Q: What does ML-r2SCAN+U+rVV10 give for Ti2CoBi25O42 (R-3m)?
A: The predicted bandgap is 1.07 eV.

Task: estimate the ML-r²SCAN result for Be1 Cu1 Na1 S4 Sn1 (C2/c).
Answer: predicted bandgap 1.20 eV

Q: What does ML-r²SCAN give for Ag1 Au2 Ga1 (P4mm)?
A: The predicted bandgap is 0.00 eV.

Q: What does ML-r2SCAN+rVV10 give for Bi2 Ti1 Y6 (P-62m)?
A: The predicted bandgap is 0.00 eV.

Task: estimate the ML-r2SCAN+rVV10 result for In1 Li3 O3 (P21/m).
Answer: predicted bandgap 3.70 eV

Task: estimate the ML-r2SCAN+rVV10 result for F2 I3 In1 Rb2 (P-1).
Answer: predicted bandgap 2.74 eV

Task: estimate the ML-r²SCAN result for CrPt5Si (P4/mmm).
Answer: predicted bandgap 0.00 eV

Task: estimate the ML-r2SCAN+rVV10 result for K2Sn3Cl8 (C2/m).
Answer: predicted bandgap 3.12 eV